* Lu2Ge2O7 (C2/m), Au on O's site, in the growth that favours it most: ML-r2SCAN with HSE06 band edges (remark: further charges may be stable) formation energy for E_F in the middle of the band gap 2.56 eV
* Si4Ge8S17 (I4_1md), F-for-S substitution: an ML model of the study of a defect (r2SCAN+rVV10, against HSE06's band edges) (remark: further charges may be stable) E_f(defect) at E_F = (E_V + E_C)/2 for the most favorable chemical potentials 1.07 eV
* MgCd3Te4 (P-43m), interstitial S: an ML model of the study of a defect (r2SCAN+rVV10, against HSE06's band edges) (remark: further charges may be stable) E_f(defect) at E_F = (E_V + E_C)/2 for the most favorable chemical potentials 1.95 eV
* cadmium(II) selenide (P6_3mc), In-for-Cd substitution, in the growth limit that most favours this defect: ML-r2SCAN+rVV10 with HSE06 band edges (remark: further charges may be stable) formation energy for E_F in the middle of the band gap -0.49 eV
* CsRbMg12Al10Te28 (P1), interstitial H: an ML model of the study of a defect (r2SCAN, against HSE06's band edges) (remark: further charges may be stable) E_f(defect) at E_F = (E_V + E_C)/2 for the most favorable chemical potentials 1.30 eV
* SbAs3Se6 (P2_1/m), F-for-Se substitution, in the growth limit that most favours this defect: ML-r2SCAN+rVV10 with HSE06 band edges (remark: further charges may be stable) formation energy for E_F in the middle of the band gap 0.63 eV
* Ca3Al2As4 (C2/c), La-for-Ca substitution, in the growth limit that most favours this defect: ML-r2SCAN with HSE06 band edges (remark: further charges may be stable) formation energy for E_F in the middle of the band gap 0.62 eV
* delta-strontium metasilicate, Er-for-Sr substitution, in the growth limit that most favours this defect: ML-r2SCAN with HSE06 band edges (remark: further charges may be stable) formation energy for E_F in the middle of the band gap -0.63 eV
* MgZnSi2P4 (I-4), O-for-P substitution: an ML model of the study of a defect (r2SCAN, against HSE06's band edges) (remark: further charges may be stable) E_f(defect) at E_F = (E_V + E_C)/2 for the most favorable chemical potentials 2.18 eV
* Ta2Te2O9 (P2_1/c), native Ta interstitial, in the growth limit that most favours this defect: ML-r2SCAN with HSE06 band edges (remark: further charges may be stable) formation energy for E_F in the middle of the band gap 3.14 eV
* La2PdZrO6 (Cc), Al-for-Zr substitution, in the growth limit that most favours this defect: ML-r2SCAN with HSE06 band edges (remark: further charges may be stable) formation energy for E_F in the middle of the band gap 0.24 eV
* Ca11InP9 (Iba2), O-for-P substitution, in the growth limit that most favours this defect: ML-r2SCAN with HSE06 band edges (remark: further charges may be stable) formation energy for E_F in the middle of the band gap 1.67 eV
* anti-La2O3-type trimagnesium dinitride, As-for-N substitution, in the growth limit that most favours this defect: ML-r2SCAN with HSE06 band edges (remark: further charges may be stable) formation energy for E_F in the middle of the band gap 2.62 eV
* Mg2PN3 (Cmc2_1), Fe-for-P substitution: an ML model of the study of a defect (r2SCAN, against HSE06's band edges) (remark: further charges may be stable) E_f(defect) at E_F = (E_V + E_C)/2 for the most favorable chemical potentials 1.43 eV
* Tl2SnO5 (Cmcm), vacant Sn site, in the growth limit that most favours this defect: ML-r2SCAN with HSE06 band edges (remark: further charges may be stable) formation energy for E_F in the middle of the band gap 4.65 eV
* ordered In0.75Ga0.25As (P-43m), Eu-for-In substitution, in the growth limit that most favours this defect: ML-r2SCAN with HSE06 band edges (remark: further charges may be stable) formation energy for E_F in the middle of the band gap 2.05 eV
* TiPtGe (F-43m), interstitial H: an ML model of the study of a defect (r2SCAN, against HSE06's band edges) (remark: further charges may be stable) E_f(defect) at E_F = (E_V + E_C)/2 for the most favorable chemical potentials 1.88 eV
* CaSnF6 (Fm-3m), Rh on Sn's site, in the growth that favours it most: ML-r2SCAN with HSE06 band edges (remark: further charges may be stable) formation energy for E_F in the middle of the band gap 0.42 eV
* CuZnBeAlTe4 (I-4), interstitial H: an ML model of the study of a defect (r2SCAN, against HSE06's band edges) (remark: further charges may be stable) E_f(defect) at E_F = (E_V + E_C)/2 for the most favorable chemical potentials 1.48 eV
* LiGeCN3 (Cmc21), Ag on Li's site, in the growth that favours it most: ML-r2SCAN with HSE06 band edges (remark: further charges may be stable) formation energy for E_F in the middle of the band gap 0.99 eV
* Bi7Ta3O18 (P1), vacant Ta site, in the growth limit that most favours this defect: ML-r2SCAN with HSE06 band edges (remark: further charges may be stable) formation energy for E_F in the middle of the band gap 2.25 eV
* copper antimony diselenide (Pnma), Sn-for-Sb substitution, in the growth limit that most favours this defect: ML-r2SCAN+rVV10 with HSE06 band edges (remark: further charges may be stable) formation energy for E_F in the middle of the band gap 0.20 eV
* scandium sesquioxide (C2/m), Mg-for-Sc substitution, in the growth limit that most favours this defect: ML-r2SCAN with HSE06 band edges (remark: further charges may be stable) formation energy for E_F in the middle of the band gap -0.23 eV
* GeS (Pnma), Sb on Ge's site, in the growth that favours it most: ML-r2SCAN+rVV10 with HSE06 band edges (remark: further charges may be stable) formation energy for E_F in the middle of the band gap 0.71 eV
* Al2BiSb (I-42d), Ti-for-Al substitution: an ML model of the study of a defect (r2SCAN+rVV10, against HSE06's band edges) (remark: further charges may be stable) E_f(defect) at E_F = (E_V + E_C)/2 for the most favorable chemical potentials 1.98 eV
* germanium disulphide (I4_1/acd), O-for-S substitution, in the growth limit that most favours this defect: ML-r2SCAN+rVV10 with HSE06 band edges (remark: further charges may be stable) formation energy for E_F in the middle of the band gap 0.46 eV
* Na2TaNbSe4 (P-6m2), Se on Nb's site, in the growth that favours it most: ML-r2SCAN with HSE06 band edges (remark: further charges may be stable) formation energy for E_F in the middle of the band gap 2.75 eV
* KHC2O4 (P21/c), O vacancy, in the growth that favours it most: ML-r2SCAN with HSE06 band edges (remark: further charges may be stable) formation energy for E_F in the middle of the band gap 1.75 eV
* TlNdS2 (R-3m), interstitial H, in the growth limit that most favours this defect: ML-r2SCAN+rVV10 with HSE06 band edges (remark: further charges may be stable) formation energy for E_F in the middle of the band gap 1.61 eV
* CsNdS2 (R-3m), vacant S site, in the growth limit that most favours this defect: ML-r2SCAN+rVV10 with HSE06 band edges (remark: further charges may be stable) formation energy for E_F in the middle of the band gap -0.61 eV
* orthorhombic calcium bismuth tantalate, Yb-for-Ca substitution, in the growth limit that most favours this defect: ML-r2SCAN with HSE06 band edges (remark: further charges may be stable) formation energy for E_F in the middle of the band gap -0.45 eV
* MgZn4O5 (I4/m), Al on Zn's site: an ML model of the study of a defect (r2SCAN, against HSE06's band edges, with one trapped carrier's self-interaction removed) (remark: further charges may be stable) E_f(defect) at E_F = (E_V + E_C)/2 for the most favorable chemical potentials -0.72 eV